Learned estimates of DFT results.

amorphous As37Al25Ti33Se5 by ML-r2SCAN+rVV10 (remark: a learned potential made the glass) → modulus of elasticity 93 GPa
a-MoH (atomic ratio Mo:H = 50:50, 1.991 g/cc) by ML-r2SCAN+rVV10 (remark: a learned potential made the glass) → modulus of elasticity 159 GPa
amorphous In87Si13 oxide by ML-r2SCAN+rVV10 (remark: a learned potential made the glass) → modulus of elasticity 102 GPa
a-Ge–Sb–Se (22 at.% Ge, 18 at.% Sb and 60 at.% Se) by ML-r2SCAN+rVV10 (remark: a learned potential made the glass) → modulus of elasticity 19.1 GPa
Ti–Ca metallic glass (59 at.% Ti and 41 at.% Ca) by ML-r²SCAN (remark: a learned potential made the glass; the modulus is about 15% above a fully relaxed glass's) → modulus of elasticity 32.8 GPa
a-Si-Sr-Al-O-N (cation ratio Si:Sr:Al = 54:25:21, N/(N+O) = 0.11) by ML-r2SCAN+rVV10 (remark: a learned potential made the glass) → modulus of elasticity 80 GPa
a-Zr-Si-Hf-Sr-O-N (cation ratio Zr:Si:Hf:Sr = 61:16:12:11, N/(N+O) = 0.32) by ML-r2SCAN+rVV10 (remark: a learned potential made the glass) → modulus of elasticity 126 GPa
a-B–C (18 at.% B and 82 at.% C, 2.933 g/cc) by ML-r2SCAN+rVV10 (remark: a learned potential made the glass) → modulus of elasticity 598 GPa
amorphous As19Se59Te22 by ML-r2SCAN+rVV10 (remark: a learned potential made the glass) → modulus of elasticity 15.2 GPa
Ni–Al–W metallic glass (52 at.% Ni, 25 at.% Al and 23 at.% W) by ML-r²SCAN (remark: a learned potential made the glass; the modulus is about 15% above a fully relaxed glass's) → modulus of elasticity 156 GPa
a-SiBPOx (Si:B:P = 69:23:8) by ML-r2SCAN+rVV10 (remark: a learned potential made the glass) → modulus of elasticity 51.7 GPa
a-NaHfBaOx (Na:Hf:Ba = 38:35:27) by ML-r2SCAN+rVV10 (remark: a learned potential made the glass) → modulus of elasticity 58 GPa